Machine-learning estimates, not calculations

* film of CoAl (110) on CuAl2-type Ni₂B (101): estimated r2SCAN+rVV10 (remark: this method has passed no lab check, and failed one on pairs that react) interfacial cleavage energy 4.24 J/m2
* Fd3̄m LaRu₂ (110) with a Cmcm HfSi₂ (010) overlayer: estimated r2SCAN+rVV10 work of separation (WoS) 4.78 J/m2